MgCd2Se3 [Imm2]; ML-r2SCAN; average LTC at 300 K excluding isotope scattering, from r2SCAN Boltzmann transport calculations: 5.7 W m-1 K-1
hexagonal Fe₂SiGe₃O₁₂ [P6₃/m], T/K = 300; ML-r2SCAN; κL (isotopically pure): 5.2 W m-1 K-1
Mg2ZnAs2 [P42mc]; ML-r2SCAN; average LTC at 300 K excluding isotope scattering, from r2SCAN Boltzmann transport calculations: 1.66 W m-1 K-1
cubic Ba₆SnO₈ [Fm3̄m], T/K = 300; ML-r2SCAN; κL (isotopically pure): 1.93 W m-1 K-1
tetragonal ZnGa₂GeN₄ [I4̄2m]; ML-r2SCAN; average LTC at 300 K excluding isotope scattering, from r2SCAN Boltzmann transport calculations: 103 W m-1 K-1
orthorhombic CsYHf₂O₆ [Pmmn]; ML-r2SCAN; average LTC at 300 K excluding isotope scattering, from r2SCAN Boltzmann transport calculations: 4.8 W m-1 K-1
orthorhombic Zn₄GaTaO₈ [Cmmm], T/K = 300; ML-r2SCAN; κL (isotopically pure): 4.4 W m-1 K-1
orthorhombic CaZnGeO₄ [Pnma], T/K = 300; ML-r2SCAN+U; κL (isotopically pure): 4.0 W m-1 K-1
K4Sr2Br7F [I222], at 300 K; ML-r2SCAN+rVV10; κL (isotopically pure): 0.56 W m-1 K-1
triclinic Ca₂LaYAgHgO₆ [P1], temperature: 300; ML-r2SCAN+rVV10; average LTC at 300 K excluding isotope scattering, from r2SCAN Boltzmann transport calculations: 2.63 W m-1 K-1
SnPtOF2 [C2/m], at 300 K; ML-r2SCAN+rVV10; κL (isotopically pure): 3.6 W m-1 K-1
monoclinic Bi₄CdS₇ [Cm], T/K = 300; ML-r2SCAN+rVV10; κL (isotopically pure): 1.00 W m-1 K-1